| compound | method | result |
|---|---|---|
| PbZrO3 (100) [Pbam]/FeP2 (101) [Pnnm] heterojunction | ML-r2SCAN+rVV10 with HSE06 band edges | valence band discontinuity ΔEv (positive if higher in PbZrO3) -0.6 eV |
| Fm-3m KF(100) on P-3m1 CaMg2Sb2(0001) | ML-r2SCAN+rVV10 with HSE06 band edges | valence band discontinuity ΔEv (positive if higher in KF) -6.6 eV |
| Bi2TeO5 (100) [Aem2]/Cs2O (10-14) [R-3m] heterojunction | ML-r2SCAN+rVV10 with HSE06 band edges | valence band discontinuity ΔEv (positive if higher in Bi2TeO5) -1.5 eV |
| GaSe (0001) [P6_3/mmc]/PbTiO3 (110) [Pm-3m] heterojunction | ML-r2SCAN+rVV10 with HSE06 band edges | valence band discontinuity ΔEv (positive if higher in GaSe) 0.8 eV |
| Pnma Ca2GeO4(100) on Pmc21 InGaN2(010) [wurtzite (10-10)], fit 2 | ML-r2SCAN+rVV10 with HSE06 band edges | valence band discontinuity ΔEv (positive if higher in Ca2GeO4) -2.1 eV |
| As2O5 (100) [P2_12_12_1]/SrGeTeO6 (11-20) [P312] heterojunction, fit 2 | ML-r2SCAN+rVV10 with HSE06 band edges | valence band discontinuity ΔEv (positive if higher in As2O5) 0.0 eV |
| P4/nmm BiOCl(001) on Fm-3m MgO(100) | ML-r2SCAN+rVV10 with HSE06 band edges | valence band discontinuity ΔEv (positive if higher in BiOCl) -2.0 eV |
| TlInS2 (10-12) [P6_3/mmc]/RuSi (100) [P2_13] heterojunction, fit 2 | ML-r2SCAN+rVV10 with HSE06 band edges | valence band discontinuity ΔEv (positive if higher in TlInS2) -0.5 eV |